# Machine-learning estimates for real and hypothetical materials (not first-principles results)

| Compound | Space group | System | Method | Remark | Result |
|---|---|---|---|---|---|
| IrNa₃O₃ | No. 136 | - | ML-r2SCAN+rVV10 | - | compression modulus 59 GPa |
| V₂PtMgO₈ | No. 164 | - | ML-r²SCAN | - | formation enthalpy -2.1 eV atom⁻¹ |
| zinc | No. 225 | dilute-limit Co incorporation | ML-r²SCAN | - | solution enthalpy referenced to the pure solute element 0.3 eV |
| IrRuO₄ | No. 65 | (110) slab | ML-RPBE | - | RPBE adsorption energy of OOH 3.3 eV |
| Mn7Mo6B8 | P6/m | neutral Mn vacancy, Mn-rich | ML-r²SCAN | - | formation enthalpy 1.8 eV |
| Fm-3m Al(111)/R-3m MgAl₂Se₄(0001) stack | - | - | ML-r2SCAN+rVV10 | this method failed a lab check | interface separation energy 0.3 J m⁻² |
| La2O3 | P-3m1 | Pr on La's site, in the growth that favours it most | ML-r2SCAN with HSE06 band edges | further charges may be stable | defect formation energy with EF halfway between the VBM and CBM 0.2 eV |
| In₀.₉₃₇₅Al₀.₀₆₂₅As₀.₁₈₇₅P₀.₈₁₂₅/In₀.₈₇₅Ga₀.₁₂₅As₀.₁₂₅P₀.₈₇₅ heterostructure, coherently strained to (001)-oriented GaAs | - | - | ML-HSE06 + SOC | this method failed a lab check | band offset CBM(In₀.₈₇₅Ga₀.₁₂₅As₀.₁₂₅P₀.₈₇₅) − CBM(In₀.₉₃₇₅Al₀.₀₆₂₅As₀.₁₈₇₅P₀.₈₁₂₅) 0.0 eV |
| ErZn₁₂ contact to c-BN(001) | - | - | ML-r2SCAN with HSE06 band edges | this method failed a lab check; 4f levels left out | electron injection barrier 3.2 eV |
| ZrP2 | I4/mcm | - | ML-r²SCAN | - | formation enthalpy -1.1 eV atom⁻¹ |
| Ia-3 Ho2O3(110) on Fm-3m NiSi2(111) | - | - | ML-r2SCAN+rVV10 | this method failed a lab check | interface separation energy 1.7 J m⁻² |
| amorphous HfBTaSiOxNy (Hf:B:Ta:Si = 76:12:7:5, O:N = 80:20) | - | - | ML-r2SCAN+rVV10 | a learned potential made the glass | ΔE_form -3.1 eV atom⁻¹ |
| K₃Cs₂AtO₆ | No. 12 | - | ML-r²SCAN | - | electron effective mass m* 0.7 m_0 |
| Lu₅AlGa₂Ge₁₀Ru₁₂ | No. 11 | - | ML-r²SCAN | - | formation enthalpy -0.6 eV atom⁻¹ |
| bilayer TiSiSe | - | - | ML-r2SCAN+rVV10 | this method failed a lab check | separation work 0.46 J m⁻² |
| Ni(111) deposited on TaC(110) (rock salt structure) | - | - | ML-r2SCAN+rVV10 | this method failed a lab check | work of interfacial separation per unit area 4.6 J m⁻² |